Estimates for ideal, clean interfaces

formula	method	remark	interfacial work of separation [J/m^2]
Ta(110) [Im-3m]/CsF(100) [Fm-3m] interface	ML-estimated r2SCAN+rVV10	this method failed a lab check: work of separation	0.56
Be(10-11) [P63/mmc]/Ti3O(10-10) [P-31c] interface	ML-estimated r2SCAN+rVV10	-	3.14
TiAl3(112) [I4/mmm]/Ni(100) [Fm-3m] interface	ML-estimated r2SCAN+rVV10	-	4.39
CoAl(110) on top of Ta2Si(112)	ML-estimated r2SCAN+rVV10	this method has passed no lab check, and failed one on pairs that react	3.78
RbTbS2(10-11) [R-3m]/Ge(100) [Fd-3m] interface	ML-estimated r2SCAN+rVV10	-	0.7
PdCoO2(0001) [R-3m]/LuPO4(110) [I41/amd] interface	ML-estimated r2SCAN+rVV10	this method failed a lab check: work of separation	1.66
HoHg(111) [Pm-3m]/ErMg(111) [Pm-3m] interface	ML-estimated r2SCAN+rVV10	-	2.83
CoAl(110) on top of Ti-terminated Ti3SiC2(0001)	ML-estimated r2SCAN+rVV10	this method has passed no lab check, and failed one on pairs that react	4.67